Formula, Method, Remark, W_sep [J/m²]
YB₄(110)/PdS₂(001) interface, ML-r2SCAN+rVV10, this method failed a lab check, 2.18
Na(110)/TeO₃(11-20) interface, ML-r2SCAN+rVV10, this method failed a lab check, 3.91
SmSF(001)/Ge₂Sb₂Te₅(0001) interface, ML-r2SCAN+rVV10, this method failed a lab check, 0.31
P-3m1 Ta2C(01-11) on P63/mmc Sm(0001), ML-r2SCAN+rVV10, this method failed a lab check, 3.05